These calculated values have been blurred a little, so none is exact

monoclinic HfO2 (space group P21/c), complex of Zr replacing a Hf atom and a V_Hf vacancy
functional: approximate HSE06
remark: the host may rearrange around Zr_Hf–v_Hf(-1); Zr_Hf–v_Hf(-4) may not be converged
distance of the -1/-4 level below the conduction band: 3.4 eV

α-quartz SiO2, substitutional Ga on the Si sublattice beside C substituting for O
functional: approximate HSE06
remark: C_O–Ga_Si(-3) may not be converged; C_O–Ga_Si can rearrange into a lower defect
ε(-2/-3) measured down from the conduction band edge: 1.3 eV